Machine-learning estimates, not calculations

Compound, Symmetry, Case, Functional, Remark, Result
ceria (CeO2), Fm-3m, (I_O + Na_i) complex, surrogate HSE06, shallow levels aren't counted, transition level (+6/+4) above E_v 0.17 eV
bixbyite In2O3, Ia-3, (C_O + Ta_In) complex, estimated HSE06, shallow levels aren't counted, transition level (+8/+6) above E_v 0.88 eV
zincite (ZnO), -, (N_O + K_i) complex, ML-HSE06, shallow levels aren't counted, transition level (+4/+1) above E_v 0.09 eV
wurtzite GaN, P6_3mc, (C_N + N_i) complex, ML-predicted HSE06, shallow levels aren't counted, acceptor level (0/-1) above E_v 2.98 eV
monoclinic ZrO2, P2_1/c, (Nb_Zr + P_O) complex, ML-estimated HSE06, shallow levels aren't counted, transition level (+6/+4) above E_v 2 eV
tetragonal rutile SnO2, -, (Cu_Sn + Si_Sn) complex, ML-predicted HSE06, shallow levels aren't counted, acceptor level (0/-1) above E_v 1.07 eV
tungstenite (WS2), P6_3/mmc, (As_S + N_S) complex, surrogate HSE06, shallow levels aren't counted, acceptor level (0/-1) above E_v 0.47 eV
CuAu-I ordered InGaAs2, P-4m2, "F on As's site next to Zr on In's site, an ordered alloy", surrogate HSE06, shallow levels aren't counted, transition level (+1/-1) above E_v 0.6 eV
diamond-cubic Ge, Fd-3m, (Al_Ge + Zn_Ge) complex, estimated HSE06, shallow levels aren't counted, double acceptor level (-1/-2) above E_v 0.28 eV
beta-Ga2O3, C2/m, N on O's site next to W on Ga's site, estimated HSE06, shallow levels aren't counted, transition level (+4/+2) above E_v 0.54 eV
alpha-Al2O3, -, (Be_Al + Fe_Al) complex, ML-estimated HSE06, shallow levels aren't counted, double acceptor level (-1/-2) above E_v 4.77 eV
HfSiO4, I41/amd, Zn on Hf's site next to interstitial H, ML-HSE06, shallow levels aren't counted, transition level (-1/-3) above E_v 5.93 eV